All results below come from a machine-learned surrogate that estimates what the named method would give; none is a calculation or measurement. Some random noise has been added.

In the case of Al2O3(11-20) (corundum structure) covered first with 1.1e15 C atoms per square centimetre and then with Ta(110) (remark: this method failed a lab check: a work of adhesion's change between two substrates), the relaxed work of adhesion from ML-estimated r2SCAN+rVV10 is 1.69 J/m².
This section concerns the In(101)/B-type pentoxide-type Ta2O5(111) stack with 4.0e14 atoms/cm² of Mn between the layers (remark: this method failed a lab check: a work of adhesion's change between two substrates), whose work of separation in ML-estimated r2SCAN+rVV10 is about 0.59 J/m2.
The short answer is that the ML-estimated r2SCAN work of separation (relaxed separated slabs minus the joined interface, per unit area, with the impurity on its preferred side) for La(001) on wurtzite-type GaN(11-20) with 2.6 atoms/nm² of S where the two meet (remark: not checked against measurements) is 2.0 J/m².
As for Rh(111) deposited over 8.1 atoms of O per square nanometre on YF3(010) (β-YF3 structure) (remark: this method failed a lab check: a work of adhesion's change between two substrates), the film-substrate work of separation (including relaxation, with the impurity remaining on the surface where it is more stable) with ML-estimated r2SCAN+rVV10 comes out at 0.4 J/m².
In this work, the relaxed work of separation for the Rh(001)-on-ScPO4(100) (zircon structure) interface carrying H at 6.1 atoms per nm² (remark: this method failed a lab check: a work of adhesion's change between two substrates) at the ML-estimated r2SCAN+rVV10 level is 0.7 J/m².
Checked the ML-estimated r2SCAN impurity-modified work of separation for the Sn(100)-on-ruthenium diboride-type OsB2(210) interface carrying 2.5e14 atoms/cm² of Mg (remark: not checked against measurements) and got about 1.1 J/m².
Our ML-estimated r2SCAN estimate of the relaxed film-substrate work of separation for Ni(001) deposited over 2.6e14 S atoms per square centimetre on RuO2(110) (rutile structure) (remark: not checked against measurements) is 1.3 J/m2.
Q: What is the ML-estimated r2SCAN film-substrate work of separation (including relaxation, with the impurity remaining on the surface where it is more stable) for the interface between Os(0001) and delafossite-type PtCoO2(01-12) containing an amount of Mn equivalent to 0.58 ML (remark: not checked against measurements)? A: about 3.4 J/m².
System: the AgMg(110)/CoSi2(111) (fluorite structure) interface after the addition of Mg at 0.62 monolayer coverage (remark: not checked against measurements); functional: ML-estimated r2SCAN; interfacial work of separation: 1.7 J/m2.
The relaxed separation work for the Pd(001)/O-ended delafossite-type PtCoO2(0001) junction incorporating C at a dose of 7.3e14 cm^-2 (remark: this method has passed no lab check, and failed one on pairs that react), according to ML-estimated r2SCAN+rVV10, is 1.6 J/m².
In this work, the film-substrate work of separation (including relaxation, with the impurity remaining on the surface where it is more stable) for Sr-ended SrZrO3(101) (orthorhombic perovskite structure) covered first with O at 4.5 atoms per nm² and then with Cu(111) (remark: not checked against measurements) at the ML-estimated r2SCAN level is 1.3 J/m².
The ML-estimated r2SCAN number for the relaxed separation work (lower of the values for leaving the impurity on the film or on the substrate) of Ag(111) on Al-ended 211 MAX-type Ti2AlC(0001) with F impurities at 3.1e14 cm⁻² where the two meet (remark: not checked against measurements) is 1.7 J/m².
